Q: What does ML-r2SCAN+rVV10 with HSE06 band edges give for the CoPt(100) [P4/mmm]/AgAlTe$_2$(110) [I$\bar{4}$2d] interface (remark: this method failed a lab check)?
A: The electron barrier is 1.11 eV.

Task: estimate the ML-HSE06 result for PbGa$_2$Te$_4$ in Cccm.
Answer: estimated band gap 1.14 eV

Q: What does ML-RPBE give for the K$_3$Ag$_3$P$_2$ (10$\bar{1}$1) surface in R$\bar{3}$m?
A: The adsorption energy of H by RPBE is 0.50 eV.

Task: estimate the ML-r2SCAN result for Mg$_2$SnSe$_4$ in I$\bar{4}$2m.
Answer: static dielectric constant 7.7

Task: estimate the ML-r2SCANh result for Cs$_2$HgTe$_2$ in Ibam.
Answer: formation energy -0.98 eV/atom

Q: What does an ML model of the study of a defect (r2SCAN+rVV10, against HSE06's band edges) give for the point defect Zn$_{\mathrm{i}}$ in BaBrCl in Pnma (remark: further charges may be stable)?
A: The defect's formation energy in mid-gap, under the growth that favours it is 1.96 eV.

Q: What does ML-r2SCAN give for the interface between Nb$_5$Si$_3$ and 3C-SiC(110)?
A: The interface energy is 2.61 J/m².

Q: What does ML-r2SCAN give for InYIrO$_6$ in P$\bar{3}$1c?
A: The electron effective mass is 2.27 m_e.